According to an ML model of the study of a defect (r2SCAN, against HSE06's band edges), a H interstitial defect (H_i) in Be6GeO8 (C2/m) (remark: further charges may be stable) has a mid-gap defect formation energy in the most favourable chemical-potential limit of 1.8 eV.

At the ML-r2SCAN+rVV10 level, Ga6Si15Se79 glass (remark: a learned potential made the glass) shows a volumetric mass density of 3.9 g/cm³.

At the ML-r2SCAN level, Te in Cu at 700 K shows a segregation free energy at grain boundaries (ΔF_seg) of -0.9 eV.

According to ML-r2SCAN+D3, Ge31Sb5Se64 glass (remark: a learned potential made the glass) has a formation energy per atom of -0.2 eV per atom.

According to ML-r2SCAN+rVV10, bilayer GeSeS (remark: this method failed a lab check) has a separation energy per unit area of 0.25 J/m2.

At the ML-r2SCAN+rVV10 level, monolayer PtSe2 on a TiN (110) electrode shows an ideal work of separation (unrelaxed) of 1.7 J/m2.

At the ML-r2SCAN+rVV10 with HSE06 band edges level, Cu3VSe4 (100) (P-43m) covered by Pt2Si (100) (I4/mmm) (remark: this method failed a lab check) shows an n-type SBH of 0.8 eV.

According to ML-r2SCAN+rVV10, amorphous B75Ni25 oxynitride with 52% N (remark: a learned potential made the glass) has a volumetric mass density of 2.7 g/cm³.

At the ML-r2SCAN level, crystalline TaZrN2 deposited on HfO2 (remark: a learned potential made the glass) shows a work of separation W_sep without relaxation of 1.2 J/m2.

According to ML-r2SCAN+D3, Ge10Si10Te7S73 glass (remark: a learned potential made the glass) has a formation energy per atom of -0.2 eV per atom.

At the ML model of a dielectric-dependent hybrid with spin–orbit coupling level, Sr0.5Ca0.5TiO3/KTaO3 on LaAl0.5Ga0.5O3(001) (remark: this method failed a lab check) shows a valence-band edge of the first layer above that of the second layer of 0.4 eV.

At the ML model of a dielectric-dependent hybrid with spin–orbit coupling level, a BiSc0.5In0.5O3/BiScO3 heterostructure, coherently strained to (001)-oriented LaInO3 (remark: this method failed a lab check) shows a valence-band edge of the first layer above that of the second layer of 0.0 eV.

At the ML-r2SCAN on a learned potential's paths level, S vacancy (V_S) diffusion in C19H14O2S3 (P2/c) (ion charge: 2, path: the easiest) shows a migration barrier of 1.0 eV.

According to ML-r2SCAN, WCuSi2 (P63/mmc) has an E_f of -0.1 eV per atom.

According to ML-r2SCAN, Pd2MnSi (Fm-3m) has a G-modulus of 28 GPa.

At the ML-r2SCAN+rVV10 level, AlGeS3 (P-31m) shows a CBM effective mass of 0.4 m0.

According to ML-r2SCAN, Li2O2 (Immm) (remark: without LO-TO splitting) has a top zone-centre optical mode of 874 1/cm.

At the ML-r2SCAN with HSE06 band edges level, H on O's site in LuNbO4 (C2/c) (in the growth that favours it most) (remark: further charges may be stable) shows a defect formation energy with E_F halfway between the VBM and CBM of 0.3 eV.

According to ML-HSE06, Cu2AuGe (Fm-3m) has a predicted VBM–CBM gap of 0.0 eV.

At the ML-r2SCAN with HSE06 band edges level, PdTe2 on AlSb(001) (remark: this method failed a lab check) shows an n-type SBH of 1.0 eV.

At the ML-RPBE level, Pd2As (1 1 0) (Cmc21) shows an E_ad of N using RPBE of 1.6 eV.

At the ML-r2SCAN level, In5Ho (0 1 0) (Cmmm) shows an electron work function of 4.0 eV.

According to ML-r2SCAN on a learned potential's paths, Ba migration by the interstitial mechanism in Ba3Sc2O5S (P4/mmm) (charge: 2, path: the easiest) has a migration barrier of 0.2 eV.

According to ML-r2SCAN+rVV10, Bi8Sb24Te50S18 glass (remark: a learned potential made the glass) has a Young's modulus of 21 GPa.